CaCdBi4O8 [P1], (11-1) surface by ML-r2SCAN+U -> γ_surf 0.5 J m⁻²
Cs3TmSe3 [P213], (201) surface by ML-r2SCAN+rVV10 -> γ_surf 0.4 J m⁻²
Rb4PbP2Se8(101) [Ibam] by ML-r2SCAN+rVV10 -> γ_surf 0.3 J m⁻²
Ga4As2O9(10-12) [P-3c1] by ML-r2SCAN+U -> γ_surf 0.7 J m⁻²
CaLuInO4 [Pnma], (301) surface by ML-DFT-r2SCAN -> γ_surf 1.3 J m⁻²
Li3LaP2 (lithium lanthanum phosphide) [P-3m1], (0001)-oriented surface by ML-DFT-r2SCAN -> γ_surf 0.6 J m⁻²
YCu3Sc2S6 (yttrium copper scandium sulfide) [P31m], (10-10)-oriented surface by ML-DFT-r2SCAN -> γ_surf 0.6 J m⁻²
Zr2Ta3Si4 [P21/c], (10-4) surface by ML-DFT-PBEsol -> γ_surf 2.5 J m⁻²
cadmium bromide(0001) [P-3m1] by ML-r2SCAN+rVV10 -> γ_surf 0.1 J m⁻²
MoO(OH) [Pm], (110)-oriented surface by ML-r2SCAN+U+rVV10 -> γ_surf 1.4 J m⁻²
ZrTeMn2(211) [Fm-3m] by ML-r2SCAN+rVV10 -> γ_surf 1.1 J m⁻²
Cs3CuS2 (cesium copper sulfide) [R-3c], (11-26)-oriented surface by ML-r2SCAN+rVV10 -> γ_surf 0.3 J m⁻²